compound  space group  system  functional  remark  (-/0) level relative to the valence band maximum [eV]
InVO4  P2/c, monoclinic  vanadium-site Zr (Zr_{V})  ML-HSE06  further charges may be stable  0.71
C9H9NO2S  P-1  F on O's site  ML-r2SCAN with HSE06 band edges  further charges may be stable  3.38
Mg2(BO3)F  Pnma  Be on B's site  ML-r2SCAN with HSE06 band edges  further charges may be stable  1.86
YTlCd14Te7S9  P-1, triclinic  Te antisite on the Cd site (Te_{Cd})  ML-HSE06  further charges may be stable  1.17
CuZn2AlSe4  I-42m, tetragonal  Zn-site Li (Li_{Zn})  ML-HSE06  further charges may be stable  0.13
MgHgSn2As4  I-4, tetragonal  As-site Si (Si_{As})  ML-r2SCAN+rVV10 with HSE06 band edges  further charges may be stable  0.06
MgHgSi2P4  I-4  Co on Mg's site  ML-HSE06  further charges may be stable  1.65
MgSiO2(TeO3)  Pbcn, orthorhombic  Mg vacancy (V_{Mg})  ML-HSE06  further charges may be stable  0.90